Rough figures, taken from calculations and perturbed at random

approximate HSE06 gives N on O's site next to Ti on Hf's site in HfO2 [Pca21] an association energy for N_O(+1) + Ti_Hf(0) → N_O–Ti_Hf(+1) of 0.7 eV.
approximate HSE06 gives Ge in place of one Ga atom paired with Mn in place of one Ga atom in wurtzite GaN a binding energy for Ge_Ga(+1) + Mn_Ga(-1) → Ge_Ga–Mn_Ga(0) of 0.97 eV.
approximate HSE06 predicts that F on the O sublattice next to a single Ca atom replacing Zr in monoclinic ZrO2 (remark: the host may rearrange around Ca_Zr(0)) has a binding energy (positive if they attract) (between neutral defects) of 4.35 eV.